Neural-network predictions for known or invented materials (not calculations):

With ML-r²SCAN+rVV10, we obtain for ScGaAs2 in Pna21, No. 33 (remark: without LO-TO splitting) a highest Γ-point phonon frequency of 289 cm^-1.

With ML-r²SCAN+rVV10, we obtain for RbCu2Pd3 in Cm, No. 8 (remark: without LO-TO splitting) a highest Γ-point phonon frequency of 242 cm^-1.

Calculations on TaFeAs in F-43m, No. 216 with ML-r2SCAN meta-GGA (remark: without LO-TO splitting) yield a highest Γ-point phonon frequency of 297 cm^-1.

With ML-PBE0, we obtain for Sr6Zn2CuO9 in Pna21, No. 33 (remark: without LO-TO splitting) a highest Γ-point phonon frequency of 594 cm^-1.

With ML-r2SCAN meta-GGA, we obtain for Ni17Se15 in Pm-3m, No. 221 (remark: without LO-TO splitting) a highest Γ-point phonon frequency of 289 cm^-1.

Calculations on MnSnCSeO8 in P21/m, No. 11 with ML-r2SCAN meta-GGA (remark: without LO-TO splitting) yield a highest Γ-point phonon frequency of 1426 cm^-1.

With ML-r2SCAN meta-GGA, we obtain for C42H30N2O2 in P-1 (remark: without LO-TO splitting) a highest Γ-point phonon frequency of 3214 cm^-1.

With ML-r²SCAN+U, we obtain for ScNb4Co4BiO18 in P-1, No. 2 (remark: without LO-TO splitting) a highest Γ-point phonon frequency of 848 cm^-1.

With ML-HSE06 hybrid DFT, we obtain for Ba3Sr2O10 in I-4, No. 82 (remark: without LO-TO splitting) a highest Γ-point phonon frequency of 935 cm^-1.

Calculations on PdTi39N40 in I4, No. 79 with ML-r2SCAN meta-GGA (remark: without LO-TO splitting) yield a highest Γ-point phonon frequency of 672 cm^-1.

Calculations on AuAlSe2 in Pna21 with ML-HSE06 hybrid DFT (remark: without LO-TO splitting) yield a highest Γ-point phonon frequency of 397 cm^-1.

With ML-r2SCAN meta-GGA, we obtain for Mn4Ir in P-3m1, No. 164 (remark: without LO-TO splitting) a highest Γ-point phonon frequency of 260 cm^-1.

Calculations on BaLuLiMnO5 in Cm, No. 8 with ML-r²SCAN+U (remark: without LO-TO splitting) yield a highest Γ-point phonon frequency of 687 cm^-1.

Calculations on CsMnTe2 in C2/m, No. 12 with ML-r²SCAN+rVV10 (remark: without LO-TO splitting) yield a highest Γ-point phonon frequency of 229 cm^-1.

With ML-r2SCAN meta-GGA, we obtain for TiTeO4 in Pna21, No. 33 (remark: without LO-TO splitting) a highest Γ-point phonon frequency of 838 cm^-1.

With ML-r2SCAN meta-GGA, we obtain for zincospiroffite (Zn2Te3O8) (remark: without LO-TO splitting) a highest Γ-point phonon frequency of 771 cm^-1.

With ML-r2SCAN meta-GGA, we obtain for Sr2TiO4 in I4/mmm, No. 139 (remark: without LO-TO splitting) a highest Γ-point phonon frequency of 582 cm^-1.

With ML-r2SCAN meta-GGA, we obtain for Al2SnO5 in Cmcm, No. 63 (remark: without LO-TO splitting) a highest Γ-point phonon frequency of 868 cm^-1.

With ML-r²SCAN+rVV10, we obtain for MgTeO4 in P2/m (remark: without LO-TO splitting) a highest Γ-point phonon frequency of 790 cm^-1.

Calculations on Nb3B4 in Immm, No. 71 with ML-r2SCAN meta-GGA (remark: without LO-TO splitting) yield a highest Γ-point phonon frequency of 753 cm^-1.

Calculations on CsBaPS4 in Pnma with ML-r²SCAN+rVV10 (remark: without LO-TO splitting) yield a highest Γ-point phonon frequency of 576 cm^-1.

With ML-r²SCAN+rVV10, we obtain for AcHBr2 in P63/mmc, No. 194 (remark: without LO-TO splitting) a highest Γ-point phonon frequency of 972 cm^-1.

Calculations on Ba2MoO5 in Pnma, No. 62 with ML-r2SCAN meta-GGA (remark: without LO-TO splitting) yield a highest Γ-point phonon frequency of 846 cm^-1.

With ML-r²SCAN+rVV10, we obtain for CdZnSi2P4 in I-4 (remark: without LO-TO splitting) a highest Γ-point phonon frequency of 489 cm^-1.